ML-r2SCAN+rVV10 predicts that Zr-ended ZrB₂(0001) (aluminium diboride type) covered by TiAl(101) (remark: this method failed a lab check) has a work of separation of 3.9 J/m². ML-r2SCAN+rVV10 gives La-ended La₂SiO₅(010) (X1 oxyorthosilicate type) covered by TiAl(101) (remark: this method failed a lab check) a work of separation of 1.3 J/m².